Estimates from a network trained on simulations for real and hypothetical materials (not simulated directly).

When a neutral vacancy on the nitrogen sublattice in monoclinic ordered In0.75Al0.25N (#13) (N-rich) is calculated with ML-r2SCAN meta-GGA, the defect formation enthalpy ΔHf is 0.59 eV.

When the ScGe/GaAs(001) interface is calculated with ML-r2SCAN meta-GGA, the interfacial energy σ is -0.26 J/m².

When NiAl(110) on MgTiO3(10−14) (ilmenite structure) is calculated with ML-r²SCAN+rVV10 (remark: this method failed a lab check), the work of separation W_sep is 0.97 J/m².

We ran ML-r²SCAN+rVV10 with HSE06 band edges on Ni3Sn4(100) on top of As2Se3(010) (remark: this method failed a lab check) and found that its Schottky barrier height for electrons is 1.15 eV.

We ran ML-r²SCAN+rVV10 on a-Se0.38Sb0.35Te0.27 (remark: a learned potential made the glass) and found that its formation energy per atom is -0.10 eV per atom.

We ran ML-r²SCAN+U on Sc2P5O16 (P2/c) and found that its shear modulus G is 30.2 GPa.

When a neutral vacancy on the lithium sublattice in tetragonal Li8Mn (#139) (Li-rich) is calculated with ML-r2SCAN meta-GGA, the defect formation enthalpy ΔHf is 0.50 eV.

We ran ML-TASK on orthorhombic Bi4TaBaSe3NO6 (#26) and found that its predicted band gap is 1.46 eV.

When Sr3V2O8(01-12) on a Re(0001) substrate is calculated with ML-r²SCAN+rVV10 (remark: this method failed a lab check), the work of separation W_sep is 1.46 J/m².

When C20H28CoN4O12 (P-1) is calculated with ML-HSE06 hybrid DFT, the predicted band gap is 3.57 eV.

When triclinic ZnAg2BaF8 (#2) is calculated with ML-r2SCAN meta-GGA, the high-frequency dielectric constant is 3.03.

We ran ML-r²SCAN with HSE06 band edges on vanadium on the magnesium site in orthorhombic GaMg2PN4 (#31) (remark: further charges may be stable) and found that its ε(0/-) − Ev is 3.98 eV.

We ran ML-r2SCAN meta-GGA on the (112) surface of GeMoO2 (Immm) and found that its specific surface energy is 0.60 J/m².

We ran ML-r2SCAN meta-GGA on the (001) surface plane of monoclinic MoIn2Ag2S3 (#5) and found that its specific surface energy is 0.27 J/m².

When Ca migration by the vacancy mechanism in Ca3GeO (Pm-3m) (charge: 2, path: the easiest) is calculated with ML-r²SCAN on a learned potential's paths, the migration energy ΔEm is 0.66 eV.

We ran ML-r²SCAN+rVV10 with HSE06 band edges on the Li2Te(111)/MoO3(100) heterojunction and found that its valence-band edge of the film above that of the substrate is 2.92 eV.